Machine-learning estimates, not calculations

Task: estimate the ML-estimated r2SCAN+rVV10 result for R$\bar{3}$m KNdTe$_{2}$(10$\bar{1}$1) covered by Fm$\bar{3}$m SrS(100).
Answer: separation work 0.32 J/m2

Task: estimate the ML-estimated r2SCAN+rVV10 result for Cmcm NbB(111) covered by Fm$\bar{3}$m NbC(100).
Answer: separation work 3.3 J/m2

Q: What does ML-estimated r2SCAN+rVV10 give for Fd$\bar{3}$m SrPd$_{2}$(100) covered by P6$_{3}$/mmc Co(10$\bar{1}$0)?
A: The separation work is 2.55 J/m2.

Task: estimate the ML-estimated r2SCAN+rVV10 result for P6$_{3}$/mcm Zr$_{5}$Al$_{3}$C(10$\bar{1}$0) covered by Cmcm Zr$_{3}$AlN(010).
Answer: separation work 3.65 J/m2

Task: estimate the ML-estimated r2SCAN+rVV10 result for P-6m2 TaN(10-10) on Cmcm Nb2B3(111).
Answer: separation work 1.98 J/m2

Task: estimate the ML-estimated r2SCAN+rVV10 result for I4$_{1}$/amd Sn(110) covered by Cmcm HfGe$_{2}$(021).
Answer: separation work 1.3 J/m2

Q: What does ML-estimated r2SCAN+rVV10 give for F$\bar{4}$3m GaSb(100) covered by Fm$\bar{3}$m CaSe(100)?
A: The separation work is 0.69 J/m2.

Task: estimate the ML-estimated r2SCAN+rVV10 result for bismite-structured Bi$_{2}$O$_{3}$(010) covered by Cr(110) (remark: this method failed a lab check: a work of adhesion's change between two substrates).
Answer: ideal work of separation (W$_{sep}$) 1.65 J/m2

Task: estimate the ML-estimated r2SCAN+rVV10 result for monoclinic tungsten trioxide-structured WO$_{3}$(001) covered by Ti(0001) (remark: this method failed a lab check: a work of adhesion's change between two substrates).
Answer: ideal work of separation (W$_{sep}$) 3.78 J/m2

Task: estimate the ML-estimated r2SCAN+rVV10 result for P6$_{3}$/mmc K$_{3}$Bi(10$\bar{1}$0) covered by Fm$\bar{3}$m Ca(110) (remark: this method failed a lab check: work of separation).
Answer: separation work 0.57 J/m2

Task: estimate the ML-estimated r2SCAN+rVV10 result for I$\bar{4}$3m Li$_{3}$NbO$_{4}$(110) covered by I$\bar{4}$2d CuInSe$_{2}$(110).
Answer: separation work 0.63 J/m2

Task: estimate the ML-estimated r2SCAN+rVV10 result for R$\bar{3}$ MgPdF$_{6}$(0001) covered by P6$_{3}$/mmc BN(0001).
Answer: separation work 0.7 J/m2

Task: estimate the ML-estimated r2SCAN+rVV10 result for Fe2P-structured Pd$_{2}$Si(0001) covered by Ag(001) (remark: this method has passed no lab check, and failed one on pairs that react).
Answer: ideal work of separation (W$_{sep}$) 2.32 J/m2

Q: What does ML-estimated r2SCAN+rVV10 give for Pm$\bar{3}$n Nb$_{3}$Te(110) covered by Pm$\bar{3}$m YZn(110)?
A: The separation work is 3.26 J/m2.

Task: estimate the ML-estimated r2SCAN+rVV10 result for R$\bar{3}$m Sb(0001) covered by Pm$\bar{3}$m YbIn(100).
Answer: separation work 1.38 J/m2

Task: estimate the ML-estimated r2SCAN+rVV10 result for P4/nmm ZrS(001) covered by Fd$\bar{3}$m LiZn(110).
Answer: separation work 0.92 J/m2

Q: What does ML-estimated r2SCAN+rVV10 give for P$\bar{3}$m1 SrMg$_{2}$N$_{2}$(10$\bar{1}$1) covered by P6/mmm ThNi$_{2}$(0001) (remark: this method failed a lab check: work of separation)?
A: The separation work is 1.9 J/m2.

Q: What does ML-estimated r2SCAN+rVV10 give for Pm-3m RuAl(110) on P4/nmm TaMoN(001)?
A: The separation work is 2.69 J/m2.

Task: estimate the ML-estimated r2SCAN+rVV10 result for P$\bar{3}$m1 HfTe$_{2}$(0001) covered by Pm$\bar{3}$m LaSn$_{3}$(100).
Answer: separation work 0.93 J/m2

Q: What does ML-estimated r2SCAN+rVV10 give for Pbcm PbO(100) covered by P4/nmm LaOBr(001)?
A: The separation work is 0.23 J/m2.

Task: estimate the ML-estimated r2SCAN+rVV10 result for R-3c LaCuO3(01-12) on I4/mmm Ca4Bi2O(001) (remark: this method failed a lab check: work of separation).
Answer: separation work 2.56 J/m2

Task: estimate the ML-estimated r2SCAN+rVV10 result for ZrO$_{2}$($\bar{1}$11) (baddeleyite type) covered by CuZn(110) (remark: this method failed a lab check: a work of adhesion's change between two substrates).
Answer: ideal work of separation (W$_{sep}$) 0.84 J/m2

Task: estimate the ML-estimated r2SCAN+rVV10 result for Pnma NiSi(011) on P6/mmm YCu5(10-10).
Answer: separation work 3.02 J/m2

Task: estimate the ML-estimated r2SCAN+rVV10 result for P$\bar{3}$1c Ti$_{3}$O(0001) covered by P$\bar{3}$1c Ti$_{6}$O(0001).
Answer: separation work 4.7 J/m2

Q: What does ML-estimated r2SCAN+rVV10 give for FeB-structured TiSi(210) covered by Be(0001) (remark: this method has passed no lab check, and failed one on pairs that react)?
A: The ideal work of separation (W$_{sep}$) is 2.66 J/m2.

Q: What does ML-estimated r2SCAN+rVV10 give for P-4m2 InGaP2(112) [zincblende (110)] on I-42d CuInSe2(110)?
A: The separation work is 1.39 J/m2.

Task: estimate the ML-estimated r2SCAN+rVV10 result for P$\bar{6}$m2 InSe(0001) covered by Pm$\bar{3}$m PrCd(111) (remark: this method failed a lab check: work of separation).
Answer: separation work 1.74 J/m2

Q: What does ML-estimated r2SCAN+rVV10 give for P$\bar{3}$m1 HfTe$_{2}$(0001) covered by R$\bar{3}$m PtCoO$_{2}$(0001)?
A: The separation work is 2.39 J/m2.

Q: What does ML-estimated r2SCAN+rVV10 give for Fm$\bar{3}$m CeO$_{2}$(111) covered by Im$\bar{3}$m Mo(110) (remark: this method failed a lab check: work of separation)?
A: The separation work is 2.46 J/m2.

Q: What does ML-estimated r2SCAN+rVV10 give for P2$_{1}$2$_{1}$2$_{1}$ BeO$_{2}$H$_{2}$(011) covered by Fm$\bar{3}$m VN(100) (remark: this method failed a lab check: work of separation)?
A: The separation work is 0.5 J/m2.

Task: estimate the ML-estimated r2SCAN+rVV10 result for Pm-3m LaSn3(110) on Fddd RuAl2(111) (remark: this method failed a lab check: work of separation).
Answer: separation work 1.88 J/m2

Q: What does ML-estimated r2SCAN+rVV10 give for R$\bar{3}$m RbLaO$_{2}$(0001) covered by Imm2 Cu$_{2}$GeTe$_{3}$(101) (remark: this method failed a lab check: work of separation)?
A: The separation work is 0.4 J/m2.